Compound  Space group  System  Functional  Remark  Result
Ag2SbSF2  Cmc21  -  ML-r²SCAN+rVV10  -  plasma frequency 2.02 eV
CoAl on CdSe(0001)  -  -  ML-r2SCAN  -  interface energy 0.96 J/m²
B2 TlCl(110) grown on monoclinic ZrS3(001)  -  -  ML-r²SCAN+rVV10 with HSE06 band edges  -  valence offset (film less substrate) 0.82 eV
Mn2Pt5Al  P4/mmm  -  ML-r2SCAN  -  formation energy -0.76 eV/atom
CuAu(101)/Li2O(111) interface  -  -  ML-r²SCAN+rVV10 with HSE06 band edges  -  electron barrier 5.21 eV
Ta3O4(0001) slab  P6_3/m  -  ML-r2SCAN  -  surface energy 1.35 J/m2
PtTiTe4(10-13) slab  P-3m1  -  ML-r2SCAN  -  work function 4.89 eV
SrMo3O10(1 0 0) slab  P2_1/c  -  ML-r²SCAN+U  -  ionization potential 7.99 eV
Gd14Cr2Re7GeC14  I4/mmm  -  ML-r2SCAN  -  estimated band gap 0.00 eV
MoSi2 on top of CdSe(0001)  -  -  ML-r2SCAN  -  interface energy 1.74 J/m²
La4W5Cu3  R-3m  -  ML-r2SCAN  -  bulk modulus 100 GPa
HfTiS6  Pm  -  ML-r²SCAN+rVV10  -  mean lattice thermal conductivity with one isotope of each element at 300 K by the Boltzmann equation in r2SCAN 7.9 W/(m K)
Si28Al7.4B5.8O25.3N33.6 glass  -  -  ML-r²SCAN+rVV10  a learned potential made the glass  density 2.75 g/cm³
TlFe(CO3)(SeO3)  P1  -  ML-HSE06  -  estimated band gap 3.21 eV
ordered K0.5Na0.5Cu3S2  R-3m  Br_S, in the growth limit that most favours this defect  ML-r²SCAN+rVV10 with HSE06 band edges  further charges may be stable  formation energy with Fermi level in mid gap 1.84 eV
C2H4AgP3S2  P2_1/c  -  ML-HSE06  -  estimated band gap 3.21 eV